Properties predicted by machine learning for known or invented materials

With an ML model of a dielectric-dependent hybrid+SOC, we obtain for β-Al0.5In0.25Ga1.25O3/β-Al1.5In0.5O3 on β-Ga2O3(001) (remark: this method failed a lab check) a valence band discontinuity ΔE_v (positive if higher in the first layer) of 0.34 eV.

With ML-DFT (r2SCAN), we obtain for Zr12Zn3Ir8Rh in P21/c a plasma frequency ω_p of 2.65 eV.

Calculations on crystalline W3TaN4 in contact with a-HfO2 with ML-DFT (r2SCAN) (remark: a learned potential made the glass) yield a work of adhesion W_ad for rigid separation of 1.36 J/m^2.

Calculations on CaP2 in P2_1/c with ML-DFT (r2SCAN) yield an effective mass of holes of 0.74 mₑ.

Calculations on the (201) surface plane of Fe4P3 in C2/m with ML-DFT (r2SCAN) yield a workfunction of 4.78 eV.

With an ML model of the study of adsorption in HSE06+D4 (starting from r²SCAN's structures), we obtain for the (211) surface plane of Ir2Ni in I4/mcm a HSE06+D4 adsorption energy of sulfur of -2.53 eV.

With ML-r²SCAN+U, we obtain for La2WO6 in Ima2 a total (electronic + ionic) dielectric constant of 22.0.

Calculations on Ti(0001) deposited on zircon-type YVO4(100) with ML-r²SCAN+rVV10 with HSE06 band edges yield an n-type barrier height of 0.36 eV.